Machine-learning estimates, not calculations

{"formula": "θ-Al2O3", "case": "nearest-neighbour pair of interstitial Li and substitutional As on the O site", "xc": "ML-estimated HSE06", "remark": "shallow levels aren't counted", "charge transition level (+3/+2) below the conduction band minimum [eV]": 5.83}
{"formula": "monoclinic HfO2", "case": "N_i defect adjacent to Li at an interstitial site", "xc": "ML-HSE06", "remark": "shallow levels aren't counted", "ε(+2/0) referenced to the valence band edge [eV]": 2.24}
{"formula": "monoclinic ZrO2", "case": "W at a site normally held by Zr and the La_Zr substitutional defect side by side", "xc": "surrogate HSE06", "remark": "shallow levels aren't counted", "+1/0 charge-state transition energy above the VBM [eV]": 3.17}
{"formula": "SiC", "sg": "F-43m", "case": "I interstitial, q = +3, 3C", "xc": "surrogate r2SCAN", "migration barrier [eV]": 3.74}